Surrogate-model predictions

Fe in interstitial configuration carrying total charge 0 in θ-Al2O3 was studied in estimated r2SCAN, where its migration energy equals 0.15 eV.
Within ML-estimated HSE06, B on Si's site next to P on O's site in α-quartz SiO2 is found to have a neutral binding energy of 3.76 eV.
The nearest-neighbour configuration of a single B atom replacing C and one N atom in an interstitial position in diamond (C) was studied in ML-predicted HSE06, where its fixed-charge binding energy (q = -1) equals 0.28 eV.
Within ML-estimated HSE06, interstitial Cu as a nearest neighbour of Te at a site normally held by C in 3C-SiC (F-43m) is found to have an energy lowering upon pairing, Te_C(+2) + Cu_i(+1) → Te_C–Cu_i(+3) of -0.75 eV.
Within estimated HSE06, a nearest-neighbor pair of a fluorine interstitial and antimony in place of one zirconium atom in monoclinic ZrO2 (remark: shallow levels aren't counted) is found to have a location of ε(+1/0) above the valence band edge of 0.98 eV.
A nearest-neighbor pair of a Mn interstitial and a Cl_i interstitial in wurtzite AlN was studied in ML-estimated HSE06, where its fixed-charge binding energy (q = +2) equals 0.34 eV.
Nickel substituting for beryllium beside substitutional arsenic on the oxygen sublattice in wurtzite BeO (P63mc) was studied in ML-predicted HSE06, where its binding energy (positive if they attract) (As_O(-1) + Ni_Be(-2) → As_O–Ni_Be(-3)) equals -0.16 eV.
Within estimated HSE06, a single S atom replacing O with F at an interstitial site as its nearest neighbour in rock-salt MgO is found to have a binding energy evaluated at mid-gap of 0.38 eV.
As on Ge's site next to Zr on Ge's site in rutile GeO2 was studied in surrogate HSE06, where its binding energy of the pair in charge state +1 equals 0.12 eV.
The H_i defect and the S-on-O substitution on neighbouring sites in hexagonal La2O3 was studied in ML-HSE06 (remark: shallow levels aren't counted), where its ε(+1/-1) above the valence band maximum equals 3.46 eV.
Within ML-predicted HSE06, As on Hf's site next to Ti on Zr's site in Hf0.5Zr0.5O2 in hafnia's polar orthorhombic form, with Hf and Zr in alternate (001) planes (remark: shallow levels aren't counted) is found to have an energy of the +1/-1 transition above the valence band top of 3.44 eV.
Within surrogate HSE06, a complex of In substituting for Sn and an interstitial Be atom at nearest-neighbour separation in alpha-SnO (P4/nmm) is found to have a complex binding energy for total charge +1 of 0.69 eV.
Within ML-HSE06, a complex of W on the Hf sublattice and Cd occupying one Hf site at nearest-neighbour separation in polar orthorhombic HfO2 (remark: shallow levels aren't counted) is found to have a -2/-3 charge-state transition energy above the VBM of 5.1 eV.
Within surrogate HSE06, a nearest-neighbor pair of interstitial K and substitutional O on the N sublattice in bulk hexagonal BN (remark: shallow levels aren't counted) is found to have a E_C − ε(+2/+1) of 2.88 eV.
The Al_Zn-F_i pair in zinc-blende ZnS was studied in estimated HSE06, where its binding energy at E_F = mid-gap equals 0.74 eV.
Within ML-estimated HSE06, a nearest-neighbor pair of interstitial Cu and substitutional N on the Si sublattice in diamond cubic Si (Fd-3m) is found to have a reaction energy gain for N_Si(-1) + Cu_i(+1) → N_Si–Cu_i(0) of 1.51 eV.